Machine-learning estimates, not calculations

1. SiC in F-43m, Zr migration by the vacancy mechanism, 3C, on Si's site, paired with a vacancy of Si, charge +2: ML-estimated r2SCAN migration barrier 6.15 eV
2. ZnO in P63mc, hexagonal, In_i diffusion, wurtzite, +3 charge state: ML-estimated HSE06 migration barrier 1.04 eV
3. HfO2 in Pca21, Si migration by the interstitial mechanism, polar orthorhombic, charge +2: estimated HSE06 migration barrier 1.9 eV
4. BN in F-43m, cubic, Cr_i diffusion, zinc-blende, +1 charge state: surrogate r2SCAN migration barrier 1.92 eV